| formula | method | remark | formation energy E_f [eV per atom] |
|---|---|---|---|
| a-GeAsTe (atomic ratio Ge:As:Te = 53:18:29) | ML-r2SCAN+rVV10 | a learned potential made the glass | 0.1 |
| a-Hf17Al15.6Nb2.8O64.5 | ML-r2SCAN+rVV10 | a learned potential made the glass | -3.4 |
| amorphous Ni67Si33 oxide | ML-r2SCAN+rVV10 | a learned potential made the glass | -2.2 |
| a-Si17.7Ge12.6La3.7O66 | ML-r2SCAN+rVV10 | a learned potential made the glass | -2.6 |